| Crystal | Space group | Case | Functional | Remark | (+/0) charge transition level above the VBM [eV] |
|---|---|---|---|---|---|
| Bi<sub>4</sub>Te<sub>3</sub>S<sub>3</sub> | R3m | V<sub>Te</sub> | ML-DFT-HSE06 | further charges may be stable | 0.78 |
| AlN | P63mc | S on N's site | ML-DFT-HSE06 | further charges may be stable | 5.35 |
| RbLiCN<sub>2</sub> | P4/nmm | V<sub>N</sub> | ML-DD-RSH-CAM | further charges may be stable | 4.81 |
| SrGa<sub>2</sub>Ge<sub>2</sub>O<sub>8</sub> | P2<sub>1</sub>/c | N<sub>O</sub> | ML-DD-RSH-CAM | further charges may be stable | 3.23 |
| Na<sub>2</sub>Al<sub>2</sub>As<sub>2</sub>O<sub>9</sub> | Pbam | Mo<sub>As</sub> | ML-r2SCAN with HSE06 band edges | further charges may be stable | 3.74 |
| Zn<sub>3</sub>CO<sub>5</sub> | P4/nmm | V<sub>C</sub> | ML-r2SCAN with HSE06 band edges | further charges may be stable | 1.32 |
| SiO(SeO<sub>3</sub>) | P2<sub>1</sub> | Br<sub>Se</sub> | ML-r2SCAN with HSE06 band edges | further charges may be stable | 2.46 |
| MgZn<sub>2</sub>S<sub>3</sub> | Imm2 | Al<sub>Zn</sub> | ML-r2SCAN with HSE06 band edges | further charges may be stable | 3.63 |
| ScNbO<sub>4</sub> | C2/m | V<sub>O</sub> | ML-DD-RSH-CAM | further charges may be stable | 5.13 |
| Ca<sub>3</sub>BiN | Pm-3m | Cu<sub>i</sub> | ML-DFT-HSE06 | further charges may be stable | 0.97 |
| BaLa<sub>2</sub>NiO<sub>5</sub> | I4/mcm | V<sub>La</sub> | ML-DFT-HSE06 | further charges may be stable | 0.46 |
| BiVO<sub>4</sub> | I4<sub>1</sub>/a | Ru<sub>V</sub> | ML-r2SCAN with HSE06 band edges | further charges may be stable | 1.88 |